Surrogate-model predictions

compound	space group	case	method	result
HfO2	Pca21	Al on Hf's site next to Fe on Hf's site	estimated HSE06	pair binding energy ((Al_Hf-Fe_Hf)′′′ from Al_Hf′ + Fe_Hf′′, positive if bound) -0.11 eV
quartz (SiO2)	P3_221	Mg_Si–O_i	estimated HSE06	pair binding energy ((Mg_Si-O_i)′ from Mg_Si′ + O_i^×, positive if bound) 1.98 eV